Surrogate-model predictions

P-1 HfZrO4(001) [baddeleyite (001)] on Pnma Cd2GeAs4(001) by estimated r2SCAN+rVV10 → separation work 0.7 J m⁻²